# Values estimated by a neural network

tetragonal Al$_{2}$CaTe$_{4}$ (P4/nbm), substitutional Mg impurity at the Al site ($\mathrm{Mg_{Al}}$), in the growth that favours it most by ML-r2SCAN+rVV10 with HSE06 band edges (remark: further charges may be stable) => formation energy with Fermi level in mid gap 0.38 eV
monoclinic Bi$_{2}$Ag$_{2}$Te$_{3}$S (C2), antisite Ag on the Bi sublattice ($\mathrm{Ag_{Bi}}$), in the growth that favours it most by ML-r2SCAN+rVV10 with HSE06 band edges (remark: further charges may be stable) => formation energy with Fermi level in mid gap 0.46 eV
MgZnS2 (Pna21), P on S's site by an ML model of the study of a defect (r2SCAN, against HSE06's band edges) (remark: further charges may be stable) => defect's formation energy in mid-gap, under the growth that favours it 1.21 eV
K2SnSe2 (P21/c), Br on Se's site, in the growth that favours it most by ML-r2SCAN with HSE06 band edges (remark: further charges may be stable) => formation energy with Fermi level in mid gap 0.84 eV
orthorhombic Pa$_{3}$AsN$_{4}$ (Cmcm), Pa vacancy ($\mathrm{V_{Pa}}$), in the growth that favours it most by ML-r2SCAN with HSE06 band edges (remark: further charges may be stable) => formation energy with Fermi level in mid gap 5.21 eV
tetragonal CuCaSF (P4/nmm), substitutional O impurity at the S site ($\mathrm{O_{S}}$), in the growth that favours it most by ML-r2SCAN with HSE06 band edges (remark: further charges may be stable) => formation energy with Fermi level in mid gap 1.89 eV
AgCd2GaSe4 (I-42m), Cd vacancy, in the growth that favours it most by ML-r2SCAN with HSE06 band edges (remark: further charges may be stable) => formation energy with Fermi level in mid gap 1.34 eV
Pb4ZrTi3O12 (I4mm), Tl on Pb's site, in the growth that favours it most by ML-r2SCAN with HSE06 band edges (remark: further charges may be stable) => formation energy with Fermi level in mid gap -0.04 eV
rhombohedral NdCsS$_{2}$ (R$\bar{3}$m), interstitial S ($\mathrm{S_{i}}$), in the growth that favours it most by ML-r2SCAN+rVV10 with HSE06 band edges (remark: further charges may be stable) => formation energy with Fermi level in mid gap 1.31 eV
MgZnTe2 (I-42d), F on Te's site by an ML model of the study of a defect (r2SCAN+rVV10, against HSE06's band edges) (remark: further charges may be stable) => defect's formation energy in mid-gap, under the growth that favours it 2.00 eV
orthorhombic Hf$_{3}$Ca$_{2}$S$_{8}$ (Pbam), S vacancy ($\mathrm{V_{S}}$), in the growth that favours it most by ML-r2SCAN with HSE06 band edges (remark: further charges may be stable) => formation energy with Fermi level in mid gap 0.69 eV
rhombohedral Bi$_{3}$Mg$_{3}$La (R$\bar{3}$), substitutional Hf impurity at the La site ($\mathrm{Hf_{La}}$), in the growth that favours it most by ML-r2SCAN+rVV10 with HSE06 band edges (remark: further charges may be stable) => formation energy with Fermi level in mid gap 1.35 eV
orthorhombic Al$_{2}$Sr$_{2}$Se$_{5}$ (Ima2), interstitial Al ($\mathrm{Al_{i}}$), in the growth that favours it most by ML-r2SCAN with HSE06 band edges (remark: further charges may be stable) => formation energy with Fermi level in mid gap 1.52 eV
K4CdAs2 (R-3m), interstitial As, in the growth that favours it most by ML-r2SCAN with HSE06 band edges (remark: further charges may be stable) => formation energy with Fermi level in mid gap 0.97 eV
tetragonal HgMgSi$_{2}$P$_{4}$ (I$\bar{4}$), substitutional Al impurity at the Mg site ($\mathrm{Al_{Mg}}$), in the growth that favours it most by ML-r2SCAN with HSE06 band edges (remark: further charges may be stable) => formation energy with Fermi level in mid gap 0.16 eV
monoclinic GaBi$_{3}$O$_{6}$ (P2$_{1}$/c), antisite O on the Bi sublattice ($\mathrm{O_{Bi}}$), in the growth that favours it most by ML-r2SCAN with HSE06 band edges (remark: further charges may be stable) => formation energy with Fermi level in mid gap 1.73 eV
Ba2CaHfH2O4 (P-1), H on Hf's site, in the growth that favours it most by ML-r2SCAN with HSE06 band edges (remark: further charges may be stable) => formation energy with Fermi level in mid gap 2.23 eV
SnSeS (P3m1), holmium atom occupying a tin lattice site, in the growth environment that most promotes this defect by ML-r2SCAN+rVV10 with HSE06 band edges (remark: further charges may be stable) => formation energy with Fermi level in mid gap 1.32 eV
orthorhombic BeAs$_{2}$ (Pbam), Be vacancy ($\mathrm{V_{Be}}$), in the growth that favours it most by ML-r2SCAN+rVV10 with HSE06 band edges (remark: further charges may be stable) => formation energy with Fermi level in mid gap 1.58 eV
Ca3SiO (Pnma), N on Si's site, in the growth that favours it most by ML-r2SCAN with HSE06 band edges (remark: further charges may be stable) => formation energy with Fermi level in mid gap 2.39 eV
cubic PbS (lead sulfide) (Fm$\bar{3}$m), Na in an interstitial position ($\mathrm{Na_{i}}$) by an ML model of the study of a defect (r2SCAN+rVV10, against HSE06's band edges) (remark: further charges may be stable) => defect's formation energy in mid-gap, under the growth that favours it 1.10 eV
monoclinic Zn$_{3}$TeS$_{2}$ (Cc), substitutional Cu impurity at the Zn site ($\mathrm{Cu_{Zn}}$) by an ML model of the study of a defect (r2SCAN, against HSE06's band edges) (remark: further charges may be stable) => defect's formation energy in mid-gap, under the growth that favours it 0.11 eV
hexagonal Rb$_{2}$S$_{2}$ (rubidium disulfide) (P$\bar{6}$2m), substitutional Ge impurity at the S site ($\mathrm{Ge_{S}}$), in the growth that favours it most by ML-r2SCAN+rVV10 with HSE06 band edges (remark: further charges may be stable) => formation energy with Fermi level in mid gap 3.20 eV
Cu2InAlO4 (P-3m1), interstitial Zn by an ML model of the study of a defect (r2SCAN, against HSE06's band edges) (remark: further charges may be stable) => defect's formation energy in mid-gap, under the growth that favours it 3.40 eV
Zr3TiO8 (I-42m), interstitial N by an ML model of the study of a defect (r2SCAN, against HSE06's band edges) (remark: further charges may be stable) => defect's formation energy in mid-gap, under the growth that favours it 5.30 eV
rhombohedral AlGa$_{3}$O$_{6}$ (R$\bar{3}$), substitutional Fe impurity at the Ga site ($\mathrm{Fe_{Ga}}$), in the growth that favours it most by ML-r2SCAN with HSE06 band edges (remark: further charges may be stable) => formation energy with Fermi level in mid gap 0.43 eV
LaNd3SbAsSe6 (P213), Se vacancy, in the growth that favours it most by ML-r2SCAN+rVV10 with HSE06 band edges (remark: further charges may be stable) => formation energy with Fermi level in mid gap 1.89 eV
hexagonal Pt$_{2}$PuLi$_{3}$NaSe$_{6}$ (P6$_{3}$mc), Se vacancy ($\mathrm{V_{Se}}$) by an ML model of the study of a defect (r2SCAN, against HSE06's band edges) (remark: further charges may be stable) => defect's formation energy in mid-gap, under the growth that favours it 1.69 eV
triclinic As$_{2}$S$_{3}$ (arsenic trisulfide) (P$\bar{1}$), substitutional F impurity at the S site ($\mathrm{F_{S}}$), in the growth that favours it most by ML-r2SCAN+rVV10 with HSE06 band edges (remark: further charges may be stable) => formation energy with Fermi level in mid gap 1.12 eV
MgCdSe2 (P3m1), F on Se's site, in the growth that favours it most by ML-r2SCAN+rVV10 with HSE06 band edges (remark: further charges may be stable) => formation energy with Fermi level in mid gap 1.13 eV
triclinic C$_{16}$H$_{15}$NO$_{2}$S (P$\bar{1}$), substitutional Li impurity at the N site ($\mathrm{Li_{N}}$), in the growth that favours it most by ML-r2SCAN with HSE06 band edges (remark: further charges may be stable) => formation energy with Fermi level in mid gap 1.61 eV
monoclinic N$_{4}$C (Cm), substitutional P impurity at the C site ($\mathrm{P_{C}}$) by an ML model of the study of a defect (r2SCAN, against HSE06's band edges) (remark: further charges may be stable) => defect's formation energy in mid-gap, under the growth that favours it 2.50 eV